Al2 Fe1 Mn1 (P4/mmm), (111) surface
functional: ML-r2SCAN
r²SCAN adsorption energy of C: 2.5 eV

Mo1 Si4 Ti1 (C2/m), (001) surface
functional: ML-r2SCAN
r²SCAN adsorption energy of H: -0.4 eV

potassium zirconate (C2/m), (10-1) surface
functional: ML-RPBE
energy of adsorption of OOH (GGA-RPBE): 3.9 eV

MnPd4In (C2/m), (10-1) surface
functional: an ML model of the study of adsorption in HSE06+D4 (starting from r2SCAN's structures)
OH adsorption energy (HSE06+D4): -0.1 eV

Au2 Ge1 Si1 (Pmc21), (100) surface
functional: an ML model of the study of adsorption in HSE06 (starting from r2SCAN's structures)
energy of adsorption of CO from the Heyd–Scuseria–Ernzerhof (HSE06) functional: -0.4 eV

Fe1 Ga4 Rh6 Tc1 (I4/mmm), (110) surface
functional: an ML model of the study of adsorption in HSE06 (starting from r2SCAN's structures)
hydrogen adsorption energy calculated with the HSE06 hybrid functional: -0.7 eV

Lu2 Pb1 Se4 (I-42d), (100) surface
functional: ML-r2SCAN
r²SCAN adsorption energy of H: 1.1 eV

Au1 Cu2 In1 (Pmmn), (010) surface
functional: an ML model of the study of adsorption in HSE06+D4 (starting from r2SCAN's structures)
HSE06+D4 adsorption energy of hydrogen: -0.2 eV

In7Pt4F (Pnnm), (130) surface
functional: ML-RPBE
adsorption energy of atomic hydrogen at the GGA-RPBE level: -0.1 eV

Au3 Cl15 Fr12 Na2 Re1 (Cmmm), (010) surface
functional: an ML model of the study of adsorption in HSE06 (starting from r2SCAN+rVV10's structures)
energy of adsorption of CO from the Heyd–Scuseria–Ernzerhof (HSE06) functional: -0.4 eV

Sr2BiN2 (P4/mbm), (210) surface
functional: an ML model of the study of adsorption in HSE06+D4 (starting from r2SCAN's structures)
HSE06+D4 adsorption energy of hydrogen: -0.8 eV

Fe3 Ti5 (Cmmm), (221) surface
functional: ML-r2SCAN
r²SCAN adsorption energy of S: -3.7 eV

Cr3 Ga1 Ta2 (P63/mmc), (10-10) surface
functional: ML-RPBE
energy of adsorption of CH3 (GGA-RPBE): -0.1 eV

Co1 Ir6 Pt1 (Fm-3m), (111) surface
functional: ML-BEEF-vdW, on RPBE's structures
S adsorption energy (BEEF-vdW): -2.0 eV

O6 Pb2 Ti1 (C2/c), (100) surface
functional: ML-RPBE
adsorption energy of atomic nitrogen at the GGA-RPBE level: 2.4 eV

Mn8 N1 S7 (F-43m), (331) surface
functional: an ML model of the study of adsorption in HSE06 (starting from r2SCAN's structures)
energy of adsorption of OH from the Heyd–Scuseria–Ernzerhof (HSE06) functional: -0.2 eV

Au7 Ga1 Lu7 Mn8 Sc1 (P-6m2), (20-21) surface
functional: ML-RPBE
adsorption energy of atomic hydrogen at the GGA-RPBE level: -0.6 eV

Hf10N8H (C2/m), (11-1) surface
functional: ML-RPBE
adsorption energy of atomic hydrogen at the GGA-RPBE level: -0.7 eV

Ag1 Cu2 S2 (P-3m1), (0001) surface
functional: an ML model of the study of adsorption in HSE06+D4 (starting from r2SCAN+rVV10's structures)
HSE06+D4 adsorption energy of sulfur: 0.5 eV

Co1 O3 Ra1 (Cmcm), (100) surface
functional: ML-RPBE
adsorption energy of atomic oxygen at the GGA-RPBE level: 2.5 eV

W1 Y1 (Fd-3m), (110) surface
functional: ML-r2SCAN
H2O adsorption energy (r2SCAN): -1.0 eV

Al3B19N16 (P-3m1), (01-13) surface
functional: ML-RPBE
energy of adsorption of CO (GGA-RPBE): -1.2 eV

S2 Sc4 Si1 (R-3m), (11-20) surface
functional: an ML model of the study of adsorption in HSE06+D4 (starting from r2SCAN's structures)
HSE06+D4 adsorption energy of hydrogen: -1.2 eV

PtC (P3), (02-21) surface
functional: an ML model of the study of adsorption in HSE06 (starting from r2SCAN's structures)
hydrogen adsorption energy calculated with the HSE06 hybrid functional: -0.9 eV

WNi3Cu2 (P21/m), (101) surface
functional: ML-r2SCAN
H2O adsorption energy (r2SCAN): -0.7 eV

Al1 C2 Hf2 Ta1 (P63/mmc), (10-11) surface
functional: ML-BEEF-vdW, on RPBE's structures
H adsorption energy (BEEF-vdW): -1.0 eV

Cd1 Sb2 Sn1 (I-42d), (110) surface
functional: an ML model of the study of adsorption in HSE06+D4 (starting from r2SCAN+rVV10's structures)
HSE06+D4 adsorption energy of sulfur: 0.0 eV

SnSc2Se4 (Cm), (31-2) surface
functional: ML-RPBE
adsorption energy of atomic hydrogen at the GGA-RPBE level: 0.8 eV

CaCo26Pd2In8Ga3N8 (Pm), (001) surface
functional: an ML model of the study of adsorption in HSE06+D4 (starting from r2SCAN's structures)
HSE06+D4 adsorption energy of oxygen: 0.5 eV

O8 Ti3 Zr1 (C2/c), (100) surface
functional: an ML model of the study of adsorption in HSE06 (starting from r2SCAN's structures)
energy of adsorption of H2O from the Heyd–Scuseria–Ernzerhof (HSE06) functional: -0.9 eV

ZnTi4Cu3 (P63/mmc), (10-10) surface
functional: ML-r2SCAN
CO adsorption energy (r2SCAN): -3.2 eV

Cd1 In1 Mg14 (P-3m1), (0001) surface
functional: ML-r2SCAN
CH3 adsorption energy (r2SCAN): 0.6 eV